Surrogate-model predictions

At the ML-r2SCAN+rVV10 level, Fm-3m NaH(100) on P42/mnm Bi2MgO6(110) shows a work of separation of 3.48 J/m².